| Compound | Space group | Functional | Remark | Result |
|---|---|---|---|---|
| BiCu₂SbSe₄ | Pmn2₁, No. 31 | ML-HSE06 hybrid DFT | - | predicted band-gap energy 1.04 eV |
| TmTiSnP | P-3m1, No. 164 | ML-HSE06 hybrid DFT | 4f levels left out | predicted band-gap energy 0.00 eV |
| In₆MoPt | I4/mmm, No. 139 | ML-r2SCAN meta-GGA | - | shear modulus 32.3 GPa |
| Ca3AlAs3 | Pnma | ML-r2SCAN meta-GGA | - | heat of formation -1.26 eV per atom |
| Fe₀.₄₇Co₀.₄₅Lu₀.₀₈ glass | - | ML-r2SCAN meta-GGA | a learned potential made the glass | density 8.76 g/cm3 |
| In₂AlP₃ | I-42d, No. 122 | ML-HSE06 hybrid DFT | - | predicted band-gap energy 2.25 eV |
| Si in Co at 800 K | - | ML-r2SCAN meta-GGA | - | ΔG_seg (bulk → GB) -0.28 eV |
| ScPtP | P-6m2 | ML-r2SCAN meta-GGA | - | electron-phonon resistivity at 300 K 30.7 micro-ohm cm |
| platinum ditelluride monolayer contacted by vanadium disulfide | - | ML-r2SCAN+rVV10 with HSE06 band edges | this method failed a lab check | Schottky barrier Φ_n 0.91 eV |
| In₀.₁₈₇₅Al₀.₆₈₇₅Ga₀.₁₂₅P/In₀.₄₃₇₅Ga₀.₅₆₂₅As₀.₃₁₂₅P₀.₆₈₇₅ heterostructure on a (001) GaAs substrate | - | ML-HSE06 + spin-orbit coupling | this method failed a lab check | valence band step from In₀.₄₃₇₅Ga₀.₅₆₂₅As₀.₃₁₂₅P₀.₆₈₇₅ to In₀.₁₈₇₅Al₀.₆₈₇₅Ga₀.₁₂₅P -0.51 eV |
| W₀.₄₄Zr₀.₄₁Nb₀.₁₅O₂.₅₁₅ glass | - | ML-r2SCAN with HSE06's shift | a learned potential made the glass; this method failed a lab check | predicted band gap energy by the Tauc method 4.16 eV |
| amorphous Sb7Se78S15 | - | ML-r2SCAN meta-GGA | a learned potential made the glass | total dielectric constant (electronic + ionic) 9.3 |
| KCOF₃ | P2₁/c, No. 14 | ML-r2SCAN+rVV10 | - | compression modulus 21.0 GPa |
| AlSiBOxNy glass (Al:Si:B = 68:20:12, O:N = 88:12) | - | ML-r2SCAN+rVV10 | a learned potential made the glass | E 135 GPa |
| CsNbO(Ta₂O₇) | P2₁/c, No. 14 | ML-r2SCAN meta-GGA | - | CBM effective mass 2.46 m₀ |
| GaO(OH) | Cmcm | ML-r2SCAN meta-GGA | - | high-frequency relative permittivity 3.37 |